Calculated results with some random noise added

Compound & Space group & System & Functional & Remark & Result \\
\hline
Si & - & Mn interstitial migration, +1 charge state, unpaired electrons: 4 & approximate HSE & - & migration barrier in all three dimensions 0.33 eV \\
Ga2O3 & C2/m & Mo migration by the interstitial mechanism, β-phase, charge +2, unpaired electrons: 2 & approximate r²SCAN & In r2SCAN a form with the displaced host atom further from the guest, or the host further rearranged, lies up to 0.3 eV below the lowest compact form & E_m along [0 1 0] 1.58 eV \\
GaAs & - & V_Ga–S_As pair & approximate HSE & v_Ga can rearrange into a lower defect & complex binding energy (neutral pair from neutral constituents, isolated defects minus complex) 2.18 eV \\
GaN & - & As_N–Al_Ga pair & approximate HSE & - & complex binding energy ((Al_Ga-As_N)[0] from Al_Ga[0] + As_N[0], isolated defects minus complex) -0.86 eV \\
rhombohedral YOF & - & N interstitial migration, -3 charge state & approximate HSE & In r2SCAN a form with the displaced host atom further from the guest, or the host further rearranged, lies up to 0.5 eV below the lowest compact form; In r2SCAN the search met a form with two or more host atoms on other elements' sites, 1.3 eV under the path's top & (0 0 1) in-plane migration barrier 2.18 eV \\
3C-SiC & - & diffusion of the O_C-V_C complex, +2 charge state & approximate r²SCAN & - & migration barrier in all three dimensions 5.19 eV \\
monoclinic ZrO2 & P21/c & N on O's site next to Ta on Zr's site & approximate HSE & N_O–Ta_Zr(+8) may not be converged; N_O–Ta_Zr(+6) may not be converged & (8+/6+) level relative to the valence band maximum 0.38 eV \\
2H-WSe2 & P63/mmc & O on Se's site next to a vacancy of Se & approximate HSE & - & complex binding energy (Fermi level at the conduction band minimum, isolated defects minus complex) 0.35 eV \\
AlN & - & Mg_Al–Mg_Al pair & approximate HSE & - & complex binding energy ((Mg_Al-Mg_Al)[1-] from Mg_Al[1-] + Mg_Al[0], isolated defects minus complex) 0.82 eV \\
monoclinic HfO2 & - & Li interstitial migration, +1 charge state & approximate r²SCAN & - & (1 0 0) in-plane migration barrier 1.6 eV \\
α-quartz GeO2 & - & Fe interstitial migration, +2 charge state, unpaired electrons: 4 & approximate r²SCAN & - & E_m along [0 0 1] 0.26 eV \\
ZnO & - & diffusion of the Si_Zn-V_Zn complex, neutral & approximate r²SCAN & - & (0 0 1) in-plane migration barrier 2.23 eV \\
cubic BN & F-43m & V_N–V_B pair & approximate HSE & v_B(-3) may not be converged; v_N can rearrange into a lower defect & complex binding energy ((V_B-V_N)[2-] from V_B[3-] + V_N[1+], isolated defects minus complex) 3.62 eV \\
Si2N2O & Cmc21 & Cl migration by the interstitial mechanism, orthorhombic, charge +1 & approximate HSE & - & E_m along [0 0 1] 0.83 eV \\
zinc-blende BAs & - & Ni interstitial migration, neutral & approximate r²SCAN & - & migration barrier in all three dimensions 1.33 eV \\
diamond-cubic Ge & Fd-3m & In on Ge's site next to Sb on Ge's site & approximate HSE & - & complex binding energy ((In_Ge-Sb_Ge)[0] from In_Ge[1-] + Sb_Ge[1+], isolated defects minus complex) 0.41 eV \\